K$_{10}$Be$_4$O$_9$ (No. 2), (10$\bar{2}$)-oriented surface, from the bulk band edges | ML-HSE06 hybrid DFT | ionisation energy: 3.30 eV
Y$_2$HfS$_5$ (No. 62), (110)-oriented surface, from the bulk band edges | ML-r2SCAN meta-GGA | ionisation energy: 5.75 eV
Na$_2$LiAl$_2$(PO$_4$)$_3$ (No. 142), (100)-oriented surface, from the bulk band edges | ML-r2SCAN meta-GGA | ionisation energy: 7.81 eV
CsRb2LiO2(0 1 1) slab (#58), from the bulk band edges | ML-HSE06 hybrid DFT | ionisation energy: 2.35 eV